Machine-learning estimates, not calculations

compound, theory, interfacial work of separation [J/m^2]
P6/mmm SrPd5 (10-10) with an I4/m Nb5Se4 (100) overlayer, estimated r2SCAN+rVV10, 1.58